formula & theory & remark & modulus of elasticity [GPa] \\
\hline
glassy ZrMgSrO$_x$N$_y$ (Zr:Mg:Sr = 80:12:8, O:N = 65:35) & ML-r2SCAN+rVV10 & a learned potential made the glass & 132 \\
glassy In$_{0.49}$Si$_{0.35}$Sn$_{0.16}$O$_{1.755}$ & ML-r2SCAN+rVV10 & a learned potential made the glass & 94 \\
amorphous In50Sn25Ga20Ta5 oxide & ML-r2SCAN+rVV10 & a learned potential made the glass & 114 \\
glassy W$_{0.5}$Sr$_{0.43}$Ta$_{0.07}$O$_{2.105}$ & ML-r2SCAN+rVV10 & a learned potential made the glass & 42.4 \\
glassy Ga$_{0.46}$Sn$_{0.41}$Zn$_{0.13}$O$_{1.64}$ & ML-r2SCAN+rVV10 & a learned potential made the glass & 124 \\
glassy Te$_{0.51}$Ta$_{0.49}$O$_{2.245}$ & ML-r2SCAN+rVV10 & a learned potential made the glass & 65 \\
glassy Ge$_{39}$In$_6$Sb$_{55}$ & ML-r2SCAN+rVV10 & a learned potential made the glass & 44.9 \\
glassy Ge$_{0.54}$W$_{0.3}$Y$_{0.16}$O$_{2.22}$ & ML-r2SCAN+rVV10 & a learned potential made the glass & 47.4 \\
amorphous Si78Sr22 oxynitride with 73% N & ML-r2SCAN+rVV10 & a learned potential made the glass & 141 \\
glassy SiAlO$_x$N$_y$ (Si:Al = 69:31, O:N = 48:52) & ML-r2SCAN+rVV10 & a learned potential made the glass & 178 \\
glassy Si$_{0.51}$Sc$_{0.42}$Sr$_{0.07}$O$_{1.72}$ & ML-r2SCAN+rVV10 & a learned potential made the glass & 86 \\
glassy S$_{53}$Si$_{23}$Te$_{24}$ & ML-r2SCAN+rVV10 & a learned potential made the glass & 13.4 \\
a-B$_{19}$Co$_{40}$Nb$_{41}$ & ML-DFT-r2SCAN & a learned potential made the glass; the modulus is about 15% above a fully relaxed glass's & 175 \\
amorphous As85W15 oxynitride with 92% N & ML-r2SCAN+rVV10 & a learned potential made the glass & 69 \\
glassy Ge$_{0.37}$Ba$_{0.24}$Al$_{0.23}$Zr$_{0.16}$O$_{1.645}$ & ML-r2SCAN+rVV10 & a learned potential made the glass & 71 \\
glassy Si$_{0.53}$K$_{0.36}$P$_{0.11}$O$_{1.515}$ & ML-r2SCAN+rVV10 & a learned potential made the glass & 34.6 \\